{"compound": "tetragonal zirconia-type ZrO2(101) with a Mo(110) overlayer", "method": "ML-r2SCAN+rVV10", "remark": "this method failed a lab check", "reversible work per unit area to separate the interface into two free surfaces [J/m2]": 1.9}
{"compound": "B-ended Mo2B(001) with an Ir(111) overlayer", "method": "ML-r2SCAN+rVV10", "remark": "this method failed a lab check", "reversible work per unit area to separate the interface into two free surfaces [J/m2]": 5.0}
{"compound": "rutile-type TiO2(100) with a NiAl(110) overlayer", "method": "ML-r2SCAN+rVV10", "remark": "this method failed a lab check", "reversible work per unit area to separate the interface into two free surfaces [J/m2]": 0.8}
{"compound": "Li2CO3(001) with a Ga(010) overlayer", "method": "ML-r2SCAN+rVV10", "remark": "this method failed a lab check", "reversible work per unit area to separate the interface into two free surfaces [J/m2]": 0.2}
{"compound": "tetragonal zirconia-type ZrO2(101) with a La(111) overlayer", "method": "ML-r2SCAN+rVV10", "remark": "this method failed a lab check", "reversible work per unit area to separate the interface into two free surfaces [J/m2]": 1.7}
{"compound": "OsO2(101) with an In(101) overlayer", "method": "ML-r2SCAN+rVV10", "remark": "this method failed a lab check", "reversible work per unit area to separate the interface into two free surfaces [J/m2]": 1.6}
{"compound": "CaMoO4(112) with a Rh(001) overlayer", "method": "ML-r2SCAN+rVV10", "remark": "this method failed a lab check", "reversible work per unit area to separate the interface into two free surfaces [J/m2]": 1.0}
{"compound": "MgWO4(−111) with a La(111) overlayer", "method": "ML-r2SCAN+rVV10", "remark": "this method failed a lab check", "reversible work per unit area to separate the interface into two free surfaces [J/m2]": 2.2}